Approximate values: calculated results with some random noise added.

For the segregation free energy at grain boundaries (ΔF_seg) of Si solute in Ti at 400 K, approximate r2SCAN yields -0.34 eV.
The approximate HSE06 (VASP, unrelaxed) data give the bulk-to-site segregation energy for P for Si in plane 5 (site 3, with 1 Ge and 3 Si as neighbours) at a contact of amorphous Ti0.50(Si,Ge)0.50 on Si0.5Ge0.5, wide sample 3 as about -0.7 eV.
According to approximate HSE06, the pair binding energy (neutral pair from neutral constituents, positive = bound) for Zn on Ga's site next to interstitial Li in β-Ga2O3 (C2/m) equals about 3.8 eV.
Approximate r2SCAN | S substituting for As at the In0.5Al0.5As/In0.5Ga0.5As(001) heterointerface (0.72 x 10^14 cm^-2) | segregation energy from bulk In0.5Ga0.5As | about 0.0 eV
The approximate HSE06 result for the Em (3D) of vacancy-assisted diffusion of substitutional fluorine on oxygen sites in bixbyite Sc2O3 (q = +3) (remark: The guest and the vacancy have formal charges of one sign, so they may repel, and be kept together only by the definition) is about 1.2 eV.
At the approximate r²SCAN (VASP, on a learned potential's structure, cutoff ev: 450, mesh ang: 32) level, the segregation energy per defect for Cu Σ9(114) GB (structure 2) + S_i (site 2) is -0.3 eV.
Within the approximate HSE06 approximation, the (4−/3−) charge transition level above the VBM for a pair made of a substitutional beryllium impurity at the gallium site and a gallium vacancy in GaAs (remark: Be_Ga–v_Ga can rearrange into a lower defect) takes the value 1.83 eV.
What does approximate r2SCAN give for the pair binding energy (Re_Mo[1+] + Se_S[0] ⇌ (Re_Mo–Se_S)[1+], positive = bound) of Re on Mo's site next to Se on S's site in 2H-MoS2 (P63/mmc) (remark: the donor level of Re_Mo is probably too deep)? 0.2 eV.
